Properties predicted by machine learning:

Within ML-GW (G0W0@r²SCAN), antiperovskite GeOSr₃ (Pnma, No. 62) is found to have a predicted electronic band gap of 1.0 eV. Within ML-HSE06, on the structure from r²SCAN+U, Cu2NiGeO5 (C2/m) is found to have a high-frequency dielectric constant of 4.0.